Estimates, from a fitted model

# ML-estimated Debye temperature [K]
Te₅Zn₂O₁₂: 270
titanium iridium germanide TiIrGe: 320
Ag₃C₂Cl₁₁: 140
barium rhenium oxide BaRe₂O₈: 210
Sr₂CuTe₀.₃₇W₀.₆₃O₆: 380
ErSi2Rh3: 430
LaSb₁₂I₄: 170
Hf-Y-Zr compound HfYZr: 230
V-Nb compound V₀.₄₆Nb₀.₅₄: 300
Cr0.37Mo0.63B2: 780
calcium nickel arsenide CaNi₅As₃: 350
dysprosium cadmium silver phosphide DyCdAgP₂: 270
SrFePO: 360
barium palladium silicide BaPd₂Si₂: 260
tantalum palladium antimonide TaPd₂Sb: 190
InSb₀.₃₄As₀.₆₆: 230